hexagonal LaNi3SnB (P6/mmm) by ML-DFT (r2SCAN) → enthalpy of formation -0.4 eV per atom
Sn(100) on a Ba2ZrO4(001) substrate by ML-r2SCAN+rVV10 with HSE06 band edges (remark: this method failed a lab check) → Schottky barrier to the conduction band 1.3 eV
orthorhombic K4ZrPtF12 (Pmm2) by ML-r2SCAN0 → total (electronic + ionic) dielectric constant 6.0
orthorhombic PbGa2O4 (Ama2), temperature: 300 by ML-DFT (r2SCAN) → average LTC at 300 K excluding isotope scattering, from r2SCAN Boltzmann transport calculations 1.2 W/mK
Pt(111) on LaPO4(001) (monazite structure) by ML-r2SCAN+rVV10 with HSE06 band edges → Schottky barrier to the conduction band 4.2 eV
YAs on 4H-SiC(000-1) by ML-r2SCAN with HSE06 band edges (remark: this method failed a lab check) → Schottky barrier to the conduction band 2.7 eV
Zr2Ga on ZnS(110) by ML-DFT (r2SCAN) → interfacial energy -0.4 J/m²
orthorhombic Ba2In2Cu2Ge3 (201) (Pnma) by ML-DFT (r2SCAN) → E_surf 0.7 J/m²
triclinic Y3NbTl9CuAs6O21 (P1) by ML-r2SCAN+U (remark: without LO-TO splitting) → highest-frequency Γ mode without LO–TO splitting 818 1/cm
cubic MgCd7Te8 (F-43m), interstitial Te diffusion, path: the easiest by ML-HSE06 on a learned potential's paths → migration energy ΔEm 0.2 eV
tetragonal Cu2In3Ga (P-4m2) by ML-r2SCAN, from the Fermi surface → mean plasma frequency 8.0 eV
tetragonal AcNiSn (112) (I41md) by ML-RPBE → RPBE adsorption energy of C 2.4 eV
monoclinic Be6Si2Hg3B4W6 (P21/m) by ML-DFT (r2SCAN) → predicted band gap Eg 0.0 eV
Y3AlCo9S9 (Pmm2) by ML-r2SCAN+rVV10 → enthalpy of formation -0.9 eV per atom
Y6Li5Ag (Cmmm) by ML-DFT (r2SCAN) → Drude plasma energy ħΩ_p 2.5 eV
monoclinic Ga3Ge2 (C2/c) by ML-DFT (r2SCAN) → bulk modulus K 61 GPa
monoclinic Hf2ZrNi4As4 (Pm) by ML-hybrid DFT (HSE06) → predicted band gap Eg 0.0 eV
hexagonal Ba3(BO3)P (P63/mmc), Si substitutional on B by ML-hybrid DFT (HSE06) (remark: further charges may be stable) → (0/-1) thermodynamic transition level above the valence band edge 1.1 eV
triclinic BaHfH28C20O7 (P-1), interstitial Hf by ML-DD-RSH-CAM (remark: further charges may be stable) → (0/-1) thermodynamic transition level above the valence band edge 5.6 eV
tetragonal HCd2AlO4 (I-42m), H monovacancy by ML-DD-RSH-CAM (remark: further charges may be stable) → (0/-1) thermodynamic transition level above the valence band edge 2.5 eV
tungsten containing dissolved zinc at 550 kelvin by ML-DFT (r2SCAN) → segregation free energy at grain boundaries (ΔF_seg) -0.9 eV
amorphous Fe65B7Co19Zr9 by ML-DFT (r2SCAN) (remark: a learned potential made the glass; the modulus is about 15% above a fully relaxed glass's) → modulus of elasticity in tension 141 GPa
orthorhombic Mo3AsN (Fddd) by ML-DFT (r2SCAN) → predicted band gap Eg 0.0 eV
orthorhombic YZn2Al (Pnma) by ML-DFT (r2SCAN) → predicted band gap Eg 0.0 eV
chalcopyrite ZnSnSb2, Al substitutional on Zn by ML-hybrid DFT (HSE06) (remark: further charges may be stable) → (+1/0) thermodynamic transition level above the valence band edge 0.5 eV
monolayer α-In2Se3 (octahedral In down) on PdTe2 by ML-r2SCAN+rVV10 → unrelaxed work of separation W_sep 0.3 J/m²
RuSe2 (Pnnm) by ML-r2SCANh → clamped-ion dielectric permittivity ε(∞) 14
trigonal BaAs2O6 (P-31m) by ML-hybrid DFT (HSE06) → clamped-ion dielectric permittivity ε(∞) 3.2
amorphous SiO2/HfO2 with an oxide layer of 75% Be and 25% Sr by ML-DFT (r2SCAN) (remark: a learned potential made the glass; this method failed a lab check; the HfO2 is largely crystalline) → Vth change -0.31 V
Si-terminated X1 oxyorthosilicate-type La2SiO5(010)–CuPd(110) interface by ML-r2SCAN+rVV10 with HSE06 band edges → Schottky barrier to the conduction band 2.7 eV
orthorhombic FeSn2Se3O9 (Cmme), Cl substitutional on O by ML-hybrid DFT (HSE06) (remark: further charges may be stable) → (0/-1) thermodynamic transition level above the valence band edge 1.6 eV
tetragonal Ta11W5Bi (001) (P4/nmm) by ML-r2SCAN+rVV10 → vacuum work function 4.0 eV